Machine-learning estimates, not calculations

tetragonal Mo5Ge3(101)/monoclinic YTaO4(001) junction; ML-estimated r²SCAN+rVV10 (remark: this method failed a lab check: work of separation); work of separation: 1.7 J/m²
hexagonal Li3P(0001)/monoclinic LuTaO4(010) junction; ML-estimated r²SCAN+rVV10; work of separation: 0.6 J/m²
scheelite-structured LiYF4(112)/Cu3Au(111) interface; ML-estimated r²SCAN+rVV10 (remark: this method failed a lab check: a work of adhesion's change between two substrates); work of separation: 0.4 J/m²
monoclinic NbAs2(001)/hexagonal Sc5Ge3(10-10) junction; ML-estimated r²SCAN+rVV10; work of separation: 3.1 J/m²
CrB-type NiB(110)/hexagonal LiO(0001) junction; ML-estimated r²SCAN+rVV10 (remark: this method failed a lab check: work of separation); work of separation: 1.1 J/m²
Fm-3m Rh(100) on Pn-3m Ag2O(100); ML-estimated r²SCAN+rVV10 (remark: this method failed a lab check: work of separation); work of separation: 3.2 J/m²
monoclinic MoO2(010)/CsCl-type YbIn(110) junction; ML-estimated r²SCAN+rVV10; work of separation: 2 J/m²
CuAl2-structured Ta2Si(112)/Ag(001) interface; ML-estimated r²SCAN+rVV10 (remark: this method has passed no lab check, and failed one on pairs that react); work of separation: 2.6 J/m²
D0a TaNi3(001)/tetragonal Ta2Ni(110) junction; ML-estimated r²SCAN+rVV10; work of separation: 5.5 J/m²
CsCl-type NdHg(111)/monoclinic Ag2SiS3(001) junction; ML-estimated r²SCAN+rVV10 (remark: this method failed a lab check: work of separation); work of separation: 1.9 J/m²
R-3m RbPrSe2(0001) on R-3m KLaS2(0001); ML-estimated r²SCAN+rVV10; work of separation: 1.2 J/m²
orthorhombic Nb2C(201)/orthorhombic VB(010) junction; ML-estimated r²SCAN+rVV10; work of separation: 5.8 J/m²
hexagonal Hf5Si3(10-10)/D022 NbGa3(001) junction; ML-estimated r²SCAN+rVV10; work of separation: 3.8 J/m²
cubic LaPb3(110)/rhombohedral RbDyO2(10-14) junction; ML-estimated r²SCAN+rVV10 (remark: this method failed a lab check: work of separation); work of separation: 0.9 J/m²
I4/mcm Ta2B(001) on P-42m AgIn5Se8(001); ML-estimated r²SCAN+rVV10 (remark: this method failed a lab check: work of separation); work of separation: 2.9 J/m²
rock salt-structured SrO(001)/Na(110) interface; ML-estimated r²SCAN+rVV10 (remark: this method failed a lab check: a work of adhesion's change between two substrates); work of separation: 0.4 J/m²
hexagonal YGa2(10-11)/cubic VH2(111) junction; ML-estimated r²SCAN+rVV10; work of separation: 1.9 J/m²
β′-TaRu(101)/cubic ZnSe(110) junction; ML-estimated r²SCAN+rVV10 (remark: this method failed a lab check: work of separation); work of separation: 1.9 J/m²
cubic CoGa(111)/hexagonal Nb3S4(10-10) junction; ML-estimated r²SCAN+rVV10; work of separation: 2.5 J/m²
orthorhombic TiGe2(111)/monoclinic In2Ge2O7(010) junction; ML-estimated r²SCAN+rVV10 (remark: this method failed a lab check: work of separation); work of separation: 1.4 J/m²
C40 TaGe2(0001)/orthorhombic RuGa2(001) junction; ML-estimated r²SCAN+rVV10 (remark: this method failed a lab check: work of separation); work of separation: 3.8 J/m²
hexagonal YCu5(10-10)/cubic SrHg(111) junction; ML-estimated r²SCAN+rVV10; work of separation: 1.8 J/m²
orthorhombic Ru5Si3(100)/TaN(10-11) [P-6m2] junction; ML-estimated r²SCAN+rVV10; work of separation: 4.9 J/m²
c-BN(110)/tetragonal ZrO2(101) junction; ML-estimated r²SCAN+rVV10; work of separation: 1.4 J/m²
CrB-structured YSi(010)/Cu3Au(111) interface; ML-estimated r²SCAN+rVV10 (remark: this method has passed no lab check, and failed one on pairs that react); work of separation: 2.6 J/m²
Pm-3m ZrRh3(111) on Pm-3m ZrIr3(100); ML-estimated r²SCAN+rVV10; work of separation: 5 J/m²
hexagonal NbN(10-10)/bcc Li(100) junction; ML-estimated r²SCAN+rVV10; work of separation: 1.8 J/m²
hexagonal Zn(0001)/cubic TiW(100) [bcc (100)] junction; ML-estimated r²SCAN+rVV10; work of separation: 3 J/m²
tetragonal Ta5Si3(101)/tetragonal Ta2B(211) junction; ML-estimated r²SCAN+rVV10; work of separation: 4.7 J/m²
δ-ZnCl2(010)/cubic KCl(110) junction; ML-estimated r²SCAN+rVV10; work of separation: 0.5 J/m²
P63/mcm Hf5Al3N(10-10) on Pm-3m ScRh3(100); ML-estimated r²SCAN+rVV10; work of separation: 5.6 J/m²
tetragonal Zr2Si(101)/cubic KCl(100) junction; ML-estimated r²SCAN+rVV10 (remark: this method failed a lab check: work of separation); work of separation: 0.7 J/m²